Ba2Y3V7Ge2O28 [C2/m] by ML-r²SCAN => α_V/3 at room temperature 7.2 ppm/K
Ca10Sc2Ga9Sn6Pd11Au12 [P4/mmm] by ML-r²SCAN => Drude plasma energy ħΩ_p 4.00 eV
bilayer PbAs2Se4 by ML-r²SCAN+rVV10 (remark: this method failed a lab check) => work of separation W_sep 0.323 J/m²
rhombohedral Gd₆TeO₁₂ [R3̄] by ML-r²SCAN, with HSE06's ε∞ => static dielectric constant κ 15.7
rhombohedral Ca₉Sn₅ [R3̄] by ML-r²SCAN => formation energy per atom -0.75 eV/atom
rhombohedral RbYS₂ (0001)/cubic BN (100) interface by ML-r²SCAN+rVV10 with HSE06 band edges => VBO (RbYS₂ − BN) 3.49 eV
tetragonal Cs₂LiMgZn₃F₁₃ [P4/nmm] by ML-r²SCAN => formation energy per atom -2.73 eV/atom
triclinic InSbO₄ (indium antimonate) [P1̄], (001) surface plane by ML-r²SCAN => ionization potential 7.17 eV
melt-quenched amorphous Se₆₄Si₁₂Te₂₄ by ML-r²SCAN+D3 (remark: a learned potential made the glass) => form. energy -0.08 eV/atom
melt-quenched amorphous As₉Ga₁₁Ge₁₄Te₆₆ by ML-HSE (remark: a learned potential made the glass) => estimated band gap excluding tail states 1.32 eV
film of hexagonal YSi₂ (101̄1) on orthorhombic Rb₂ZnCl₄ (001) by ML-r²SCAN+rVV10 with HSE06 band edges (remark: this method failed a lab check) => φ_Bn 1.64 eV
triclinic V₅W₃O₂₀(11̄0) slab [P1̄] by an ML model of the study of adsorption in HSE06+D4 (starting from r²SCAN's structures) => E_ads(H) from HSE06+D4 -1.05 eV
monoclinic In₂PS₂(111̄) slab [Pc] by ML-r²SCAN+rVV10 => γ_surf 0.54 J/m²
rhombohedral PdAg₂Au₃ [R3̄m] by ML-r²SCAN => estimated E_gap 0.00 eV
orthorhombic ordered Ba₂Ta₀.₅Nb₀.₅CoO₆ [Cmc2₁], at a temperature of 300 K by ML-r²SCAN+U => k_L (no isotope scattering) 3.06 W/(m K)
amorphous Al38Si35Y27 oxide by ML-r²SCAN+rVV10 (remark: a learned potential made the glass) => energy of formation from the elements -3.31 eV/atom